We used a machine-learned model to estimate what the named method would give for every value below; these are not calculations or measurements. Some random noise has been added.

Property: binding energy (energy released when two neutral defects form a neutral pair); system: the Zn interstitial and H on the Si sublattice side by side in silicon; ML-predicted HSE06 value: 4.04 eV.
In the case of Zn at a site normally held by Ge at the interface that Ge(111) forms with NiSi (remark: an idealized interface), the segregation energy (best interface site versus semiconductor bulk, negative values favour pile-up) from ML-predicted r2SCAN is -0.8 eV.
At the ML-predicted HSE06 level, the binding energy for a single H atom replacing N with Cr occupying one B site as its nearest neighbour in bulk hexagonal BN (remark: all defects neutral) is 3.77 eV.
The ML-predicted r2SCAN+rVV10 value of the relaxed film-substrate work of separation for an interface holding an amount of Cl equivalent to 2/3 ML between Pd(111) and BeO(10-10) (wurtzite structure) (remark: this method failed a lab check: a work of adhesion's change between two substrates) is about 0.63 J/m².
In ML-predicted r2SCAN, the relaxed interfacial work of separation associated with Re(0001) in contact with TaN-ended ε-TaN-type TaN(11-21) across an interface containing 12.4 S atoms per square nanometre (remark: not checked against measurements) is 1.50 J/m².
The relaxed work of separation (impurity left on the energetically preferred surface) for the Ag(111)/W2C(101) (ζ-Fe2N structure) interface with 1.3e15 atoms/cm² of Si (remark: not checked against measurements), according to ML-predicted r2SCAN, is about 1.4 J/m2.
For In(101) in contact with RuO2(110) (rutile structure) across an interface containing 9.2 atoms of Cl per square nanometre (remark: not checked against measurements), the impurity-modified work of separation expected from ML-predicted r2SCAN is 1.03 J/m2.
We report the ML-predicted HSE06 pairwise binding energy for interstitial N as a nearest neighbour of Bi occupying one Ca site in fluorite CaF2 (remark: all defects neutral) as 3.8 eV.
With ML-predicted r2SCAN+rVV10, the relaxed work of separation (impurity left on the energetically preferred surface) for an overlayer of Pb(001) on Fe2P-type Pd2Si(10-11) with 12.9 Mn atoms per square nanometre at the buried interface (remark: this method has passed no lab check, and failed one on pairs that react) is 2.39 J/m².
Checked the ML-predicted HSE06 pair binding energy for SiGe, ordered as zinc blende (the real alloy is random) with As substituting for Si sitting right next to substitutional Ca on the Ge site (remark: all defects neutral) and got about 1.9 eV.
ML-predicted HSE06 neutral complex binding energy for the nearest-neighbour configuration of substitutional Nb on the Mo site and substitutional F on the Se site in monolayer MoSe2: about 1.6 eV.
The predicted neutral binding energy (referenced to the two isolated neutral defects, positive if pairing is favoured) for a defect pair in zinc-blende ZnS with a single S vacancy next to substitutional Hf on the Zn site, using ML-predicted HSE06, is 1.69 eV.
